formula  symmetry  functional  magnetic moment [μB/atom]
YAuGa  F-43m, No. 216  ML-r²SCAN  0.000
Ti2TaC  C2/m  ML-r²SCAN  0.000
CsMo$_5$SeAs$_9$  P-1, No. 2  ML-revTPSS  0.000
Rb$_5$InI$_6$  C2/m, No. 12  ML-r2SCAN+rVV10  0.000